Values estimated by a neural network for materials that may not exist

Q: What does ML-HSE06 give for N on O's site in Ba2BiSbO6 in R-3 (remark: further charges may be stable)?
A: The (0/-) level relative to the valence band maximum is 0.65 eV.